# Approximate values from a learned model for materials that may not exist (not calculations)

* amorphous Ge–Hf–Na–O (20.4 at.% Ge, 9.3 at.% Hf, 7.4 at.% Na and 63 at.% O): ML-r2SCAN with HSE06's shift (remark: a learned potential made the glass; this method failed a lab check) estimated E_Tauc 4.76 eV
* amorphous Si90Y6Al4 oxynitride with 30% N: ML-r2SCAN with HSE06's shift (remark: a learned potential made the glass; this method failed a lab check) estimated E_Tauc 5.27 eV